The numbers that follow are not calculations or measurements: all are machine-learned estimates of what the specified method would give. Some random noise has been added.

The ML-r2SCAN meta-GGA functional places the impurity-modified work of separation for the Co (0001)/Sr-terminated SrHfO3 (101) interface with F at 1/2 monolayer coverage (remark: not checked against measurements) at about 1.2 J/m².
The ML-r2SCAN meta-GGA value of the relaxed separation work (lower of the values for leaving the impurity on the film or on the substrate) for TiN (001)/Mo-terminated Mo2B (001) with 9.8e14 atoms/cm² of S between film and substrate (remark: not checked against measurements) is 1.07 J/m².
The ML-r2SCAN meta-GGA value of the relaxed separation energy per unit area for Pb (001) bonded to TaSi2 (10-11) with S at a coverage of 0.67 ML in between (remark: not checked against measurements) is 0.2 J/m².
For the Rh (111)/YF3 (010) stack with 1.3e15 Mn atoms per square centimetre between the layers (remark: this method failed a lab check: a work of adhesion's change between two substrates), the relaxed work of separation (impurity left on the energetically preferred surface) expected from ML-r2SCAN+rVV10 is 1.0 J/m².
Checked the ML-r2SCAN meta-GGA film-substrate work of separation (including relaxation, with the impurity remaining on the surface where it is more stable) for the Cr (110)/rutile-structured TiO2 (100) interface with 1.2e15 S atoms per square centimetre (remark: not checked against measurements) and got 0.1 J/m².
The ML-r2SCAN+rVV10 film-substrate work of separation (including relaxation, with the impurity remaining on the surface where it is more stable) for the W (110)/N-terminated tungsten carbide-structured TaN (10-12) interface with 2.3 atoms of S per square nanometre (remark: this method has passed no lab check, and failed one on pairs that react) is about 2.7 J/m².
For In (101) bonded to SrO (001) with 3.4 atoms/nm² of F in between (remark: not checked against measurements), we find the ML-r2SCAN meta-GGA relaxed adhesion energy (work per area to split the interface, minimized over which surface keeps the impurity) to be about 0.6 J/m².
The ML-r2SCAN meta-GGA result for the relaxed film-substrate work of separation of the Ag (111)-on-LaInO3 (010) interface carrying 9.8e14 atoms/cm² of Si (remark: not checked against measurements) is 1.0 J/m².
Entry for the TiN (001)/C-terminated W2C (110) interface after the addition of B at 0.17 monolayer coverage (remark: not checked against measurements): ML-r2SCAN meta-GGA relaxed separation energy per unit area = 1.6 J/m².
With exchange and correlation described by ML-r2SCAN+rVV10, the relaxed separation work for the Mo (110)/Pd-terminated PdCoO2 (0001) interface with 5.8e14 atoms/cm² of B (remark: this method has passed no lab check, and failed one on pairs that react) is about 5.4 J/m².
We consider the Os (0001)/PbF2 (110) interface with C at 3.1 atoms per nm² (remark: not checked against measurements), for which the ML-r2SCAN meta-GGA work of separation (relaxed, with the impurity staying on whichever surface gives the lower energy) is 0.3 J/m².
The table lists the ML-r2SCAN meta-GGA relaxed separation energy per unit area for Au (111)/VC (001) with Cr impurities at 4.7e14 cm⁻² between film and substrate (remark: not checked against measurements) as about 1.62 J/m².
Evaluating the film-substrate work of separation (including relaxation, with the impurity remaining on the surface where it is more stable) for the interface between Nb (110) and GaN (10-10) containing C at a coverage of 0.94 ML (remark: not checked against measurements) with ML-r2SCAN meta-GGA gives 1.3 J/m².
Here the work of separation after relaxation for the Cu3Au (111)/IrO2 (110) boundary decorated with 5.0 atoms/nm² of Cl (remark: this method has passed no lab check, and failed one on pairs that react) is given by ML-r2SCAN+rVV10 as about 1.0 J/m².
At the ML-r2SCAN+rVV10 level, the film-substrate work of separation (including relaxation, with the impurity remaining on the surface where it is more stable) for an interface holding 9.5e14 C atoms per square centimetre between Au (111) and BaWO4 (001) (remark: this method failed a lab check: a work of adhesion's change between two substrates) is 0.4 J/m².
Entry for Ni (111) deposited over C at an areal density of 3.4 nm^-2 on ZrN (110) (remark: not checked against measurements): ML-r2SCAN meta-GGA relaxed work of separation = 3.7 J/m².
The work of separation (relaxed separated slabs minus the joined interface, per unit area, with the impurity on its preferred side) obtained with ML-r2SCAN meta-GGA for an overlayer of Sn (100) on B-terminated HfB2 (0001) with O at 6.9 atoms per nm² at the buried interface (remark: not checked against measurements) is 0.7 J/m².
